Properties predicted by machine learning:

When K0.5Na0.5Ta0.5Nb0.5O3/BaTiO3 on CaZrO3(001) is calculated with an ML model of a dielectric-dependent hybrid + SOC (remark: this method failed a lab check), the conduction-band offset (second layer minus the first layer) is 0.05 eV.
When amorphous Ni87Zn13 oxynitride with 54% N is calculated with ML-r²SCAN+rVV10 (remark: a learned potential made the glass), the density (d) is 5.95 g/cm^3.
We ran ML-r²SCAN+U on the calcium ruthenium vanadium oxide Ca4Ru3VO14 (#5) and found that its estimated electronic band gap is 0.53 eV.
We ran ML-r²SCAN and HSE06 on CaPtCl2F4 (#54) and found that its optical permittivity ε_opt is 2.80.